Machine-learning estimates, not calculations

| Crystal | Theory | Work of separation [J/m^2] |
|---|---|---|
| Pm-3m ScPd3(111) on Fm-3m Al(100) | ML-r2SCAN+rVV10 | 3.49 |
| HfSi (001) with an AuSn4 (001) overlayer | ML-r2SCAN+rVV10 | 1.8 |